Task: estimate the ML-r²SCAN+rVV10 result for ZrSeTeBr2 (P-1).
Answer: m$_{h}$* 1.4 mₑ

Task: estimate the ML-DFT-r2SCAN result for Zn$_{28}$Cd$_{9}$Te$_{14}$Se$_{2}$O$_{21}$ (Pmn2$_{1}$, No. 31) (remark: without LO-TO splitting).
Answer: maximum zone-center phonon frequency (no LO-TO splitting) 531 cm-1

Q: What does ML-r²SCAN+rVV10 with HSE06 band edges give for V(110)/LaAlO$_{3}$(10$\bar{1}$0)?
A: The electron barrier height is 1.4 eV.

Q: What does ML-r²SCAN+D4 give for Bi$_{4}$S$_{7}$ (P$\bar{1}$, No. 2)?
A: The ΔH$_{f}$ is -0.4 eV atom⁻¹.

Task: estimate the ML-DFT-r2SCAN result for a (100)-oriented surface of Na$_{3}$Re$_{4}$O$_{12}$ (Im$\bar{3}$, No. 204).
Answer: work function φ 4.0 eV

Q: What does ML-r²SCAN and r²SCAN+rVV10 give for Ba$_{2}$Hf$_{3}$BeSeO$_{8}$ (P2$_{1}$/c, No. 14)?
A: The ε$_{∞}$ is 4.3.

Q: What does ML-DFT-HSE06 give for Pb$_{3}$H$_{4}$ (P3, No. 143)?
A: The estimated electronic band gap is 0.6 eV.

Q: What does ML-r²SCAN+rVV10 give for CsCrP$_{2}$Se$_{7}$ (C2, No. 5)?
A: The m$_{h}$* is 3 mₑ.

Q: What does ML-r²SCAN+rVV10 give for Sr3GeTe4 (P1)?
A: The m$_{h}$* is 1.3 mₑ.

Task: estimate the ML-DFT-r2SCAN result for Ba$_{3}$TiSi$_{2}$O$_{9}$ (Imma, No. 74) (remark: without LO-TO splitting).
Answer: maximum zone-center phonon frequency (no LO-TO splitting) 1002 cm-1

Q: What does ML-r²SCAN+rVV10 with HSE06 band edges give for monolayer WSSe (S side down) on Cu3Au(111) (remark: this method failed a lab check)?
A: The electron barrier height is 0.5 eV.

Q: What does ML-r²SCAN+rVV10 give for a film of tetragonal InGaAs$_{2}$(112) [zincblende (110)] on orthorhombic Bi$_{2}$MoO$_{6}$(100) (remark: this method failed a lab check)?
A: The work of separation per unit area is 0.8 J/m2.